A fitted model's guesses for known or invented materials:

| Crystal | Space group | Functional | Absorption of a small sphere in water (400 to 700 nm) [μm²/μm³] |
|---|---|---|---|
| Lu4Ni3Ir4Ru | Pmmm | ML-DFT (r2SCAN) | 13.6 |
| tetragonal ordered Ga₂.₅In₀.₅Ru₂ | P4/mmm | ML-DFT (r2SCAN) | 14.7 |